Estimated by a model fitted to DFT

Task: estimate the ML-predicted r2SCAN+rVV10 result for a cubic BaNbO3(110)/trigonal Sc2C(10-10) stack.
Answer: interface separation energy 1.99 J m⁻²

Task: estimate the ML-predicted r2SCAN+rVV10 result for P63/mcm Sc5Ge3(10-10) on Pm-3m KMgH3(110) (remark: this method failed a lab check: work of separation).
Answer: interface separation energy 1.84 J m⁻²

Q: What does ML-predicted r2SCAN+rVV10 give for a hexagonal Mg(10-10)/trigonal Sc2C(01-11) stack?
A: The interface separation energy is 1.61 J m⁻².

Q: What does ML-predicted r2SCAN+rVV10 give for a body-centered cubic V(100)/cubic ScNiBi(110) stack (remark: this method failed a lab check: work of separation)?
A: The interface separation energy is 2.57 J m⁻².

Task: estimate the ML-predicted r2SCAN+rVV10 result for Fd-3m LiGa(111) on P-3m1 Er2O2Se(0001) (remark: this method failed a lab check: work of separation).
Answer: interface separation energy 0.84 J m⁻²

Q: What does ML-predicted r2SCAN+rVV10 give for an orthorhombic Ag3Sn(001)/tetragonal SrGa4(112) stack?
A: The interface separation energy is 1.3 J m⁻².

Q: What does ML-predicted r2SCAN+rVV10 give for a tetragonal YSi2(101)/orthorhombic MoO3(100) stack (remark: this method failed a lab check: work of separation)?
A: The interface separation energy is 2.66 J m⁻².

Q: What does ML-predicted r2SCAN+rVV10 give for an α-Co2Si(100)/orthorhombic GeSe(100) stack (remark: this method failed a lab check: work of separation)?
A: The interface separation energy is 2.56 J m⁻².

Task: estimate the ML-predicted r2SCAN+rVV10 result for a monoclinic Hf2Te(001)/cubic TiRu(111) stack.
Answer: interface separation energy 2.49 J m⁻²

Task: estimate the ML-predicted r2SCAN+rVV10 result for an orthorhombic CaAg(010)/rhombohedral Ni3S2(01-12) stack.
Answer: interface separation energy 2.18 J m⁻²

Q: What does ML-predicted r2SCAN+rVV10 give for F-43m ScPdSb(110) on F-43m CdSe(110)?
A: The interface separation energy is 1.58 J m⁻².

Task: estimate the ML-predicted r2SCAN+rVV10 result for a tetragonal Ti5Se4(110)/fcc Cu(110) stack.
Answer: interface separation energy 1.66 J m⁻²

Task: estimate the ML-predicted r2SCAN+rVV10 result for an antifluorite Ir2P(111)/tetragonal NiF2(100) stack (remark: this method failed a lab check: work of separation).
Answer: interface separation energy 0.64 J m⁻²

Task: estimate the ML-predicted r2SCAN+rVV10 result for a GdFeO3-type SrRuO3(100)/cubic KCl(110) stack (remark: this method failed a lab check: work of separation).
Answer: interface separation energy 0.55 J m⁻²

Task: estimate the ML-predicted r2SCAN+rVV10 result for a body-centered cubic Nb(100)/cubic Mg2Si(111) stack (remark: this method failed a lab check: work of separation).
Answer: interface separation energy 2.34 J m⁻²

Task: estimate the ML-predicted r2SCAN+rVV10 result for a face-centered cubic Ac(111)/cubic Si(110) stack (remark: this method failed a lab check: work of separation).
Answer: interface separation energy 2.73 J m⁻²

Task: estimate the ML-predicted r2SCAN+rVV10 result for an orthorhombic FeSe2(010)/SiC(100) [F-43m] stack.
Answer: interface separation energy 2.47 J m⁻²

Task: estimate the ML-predicted r2SCAN+rVV10 result for a face-centered cubic Pd(100)/tetragonal CaHCl(001) stack (remark: this method failed a lab check: work of separation).
Answer: interface separation energy 0.68 J m⁻²

Q: What does ML-predicted r2SCAN+rVV10 give for a cubic YIr2(100)/cubic SrO(100) stack (remark: this method failed a lab check: work of separation)?
A: The interface separation energy is 1.81 J m⁻².

Task: estimate the ML-predicted r2SCAN+rVV10 result for a tetragonal Ni3P(101)/hexagonal TaS2(0001) stack.
Answer: interface separation energy 1.44 J m⁻²

Task: estimate the ML-predicted r2SCAN+rVV10 result for P-3m1 SrMg2As2(0001) on Fd-3m Ge(111).
Answer: interface separation energy 1.1 J m⁻²

Task: estimate the ML-predicted r2SCAN+rVV10 result for an orthorhombic ScSi(010)/CdI2-type PdTe2(0001) stack.
Answer: interface separation energy 1.69 J m⁻²

Task: estimate the ML-predicted r2SCAN+rVV10 result for Im-3m Cr(110) on P-3m1 CaCd2P2(10-11) (remark: this method failed a lab check: work of separation).
Answer: interface separation energy 2.21 J m⁻²

Q: What does ML-predicted r2SCAN+rVV10 give for a body-centered cubic Nb(110)/cubic antiperovskite Ca3PN(110) stack (remark: this method failed a lab check: work of separation)?
A: The interface separation energy is 1.49 J m⁻².

Q: What does ML-predicted r2SCAN+rVV10 give for a rhombohedral RbNdO2(10-14)/B1 KF(100) stack?
A: The interface separation energy is 0.74 J m⁻².

Q: What does ML-predicted r2SCAN+rVV10 give for P63/mmc Ho(0001) on P4/mmm NbRu(101)?
A: The interface separation energy is 3.6 J m⁻².

Task: estimate the ML-predicted r2SCAN+rVV10 result for a tetragonal YSi2(103)/monoclinic AlNbO4(001) stack (remark: this method failed a lab check: work of separation).
Answer: interface separation energy 0.5 J m⁻²

Task: estimate the ML-predicted r2SCAN+rVV10 result for an orthorhombic Cu3Sn(001)/trigonal SiTe2(0001) stack.
Answer: interface separation energy 0.68 J m⁻²

Task: estimate the ML-predicted r2SCAN+rVV10 result for a NaCl-type ThP(100)/B2 NdCd(110) stack.
Answer: interface separation energy 1.55 J m⁻²

Task: estimate the ML-predicted r2SCAN+rVV10 result for a hexagonal Ti(10-11)/tetragonal Ni2B(101) stack.
Answer: interface separation energy 4.92 J m⁻²

Q: What does ML-predicted r2SCAN+rVV10 give for P-3m1 Nd2O2S(0001) on C2/c LaNbO4(22-1)?
A: The interface separation energy is 1.33 J m⁻².

Task: estimate the ML-predicted r2SCAN+rVV10 result for a trigonal Mg3Sb2(0001)/cubic ZnS(111)A stack.
Answer: interface separation energy 1.02 J m⁻²